{"formula": "PdCuB", "sg": "Pbca", "xc": "ML-DFT-r2SCAN", "volume-specific absorption cross-section σ_abs/V of a small sphere in H₂O (400–700 nm) [μm²/μm³]": 16.2}
{"formula": "Ho9Pd3Ru6Rh2", "sg": "P3m1", "xc": "ML-DFT-r2SCAN", "density [g/cm3]": 11.3}
{"formula": "Sn3Ge2", "sg": "C2", "xc": "ML-DFT-r2SCAN", "imaginary part of the interband dielectric function at 2 eV": 21.8}
{"formula": "FrFeF4", "sg": "C2/c", "xc": "ML-r2SCAN+U shifted to the HSE06 gap", "n(589 nm)": 1.58}